At the ML-HSE06 level, the (110) surface of Cs3PS4 (space group Pmn21) (from the bulk band edges) shows an E_vac − E_VBM of 4.61 eV.